ML-r2SCAN predicts that Ta3NbSnGe (#5) has a ρλ of 22 ×10⁻¹⁶ Ω m².
ML-r2SCAN gives AlIr2InCu (#123) a ρλ of 13 ×10⁻¹⁶ Ω m².
ML-r2SCAN gives Co4RhNb (#123) a ρλ of 11 ×10⁻¹⁶ Ω m².
ML-r2SCAN predicts that HfMnIn5 (#123) has a ρλ of 23 ×10⁻¹⁶ Ω m².
ML-r2SCAN predicts that Sc2Pt2Co15 (#166) has a ρλ of 16 ×10⁻¹⁶ Ω m².
ML-r2SCAN predicts that Zr2Mn5B4 (#69) has a ρλ of 21 ×10⁻¹⁶ Ω m².
ML-r2SCAN predicts that LaRh2V (#59) has a ρλ of 20 ×10⁻¹⁶ Ω m².
ML-r2SCAN gives Ba5MgAu5 (#12) a ρλ of 32 ×10⁻¹⁶ Ω m².